Estimates for ideal, clean interfaces

the P63/mmc MnSb(10-10)/P4mm BaTiO3(100) interface was studied in surrogate r2SCAN+rVV10 (remark: this method failed a lab check: work of separation), where its work of separation equals 0.62 J/m². the Pm-3m NbO(110)/I4/mcm Ta5Si3(110) interface was studied in surrogate r2SCAN+rVV10, where its work of separation equals 2.61 J/m². Within surrogate r2SCAN+rVV10, the Fm-3m Th(100)/P63mc CdS(10-10) interface (remark: this method failed a lab check: work of separation) is found to have a work of separation of 1.58 J/m². the Pm-3m YbPd(111)/P4/mmm TiAl(110) interface was studied in surrogate r2SCAN+rVV10, where its work of separation equals 3.09 J/m². the Cmce Ba2PdF6(100)/P-4m2 CdZnTe2(001) [zincblende (100)] interface was studied in surrogate r2SCAN+rVV10, where its work of separation equals 0.92 J/m². Within surrogate r2SCAN+rVV10, the Pnnm Zr2Se(010)/P-3m1 PtSe2(0001) interface is found to have a work of separation of 2.3 J/m². the F-43m NbFeSb(110)/Pnma BeAl2O4(100) interface was studied in surrogate r2SCAN+rVV10, where its work of separation equals 1.41 J/m². the Fm-3m Pd(100)/Pnma IrSi(010) interface was studied in surrogate r2SCAN+rVV10, where its work of separation equals 4.06 J/m². Within surrogate r2SCAN+rVV10, the Pm-3n Mo3Ga(100)/Fm-3m NbC(100) interface is found to have a work of separation of 3.03 J/m². Within surrogate r2SCAN+rVV10, the Pm-3m ZrRh3(100)/Pm-3m Cu3Au(111) interface is found to have a work of separation of 3.55 J/m². the Pm-3m VIr3(100)/Pm-3m NbIr3(100) interface was studied in surrogate r2SCAN+rVV10, where its work of separation equals 7.8 J/m². Pb(111) in contact with WO2(111) was studied in surrogate r2SCAN+rVV10 (remark: this method has passed no lab check, and failed one on pairs that react), where its work of separation equals 0.76 J/m².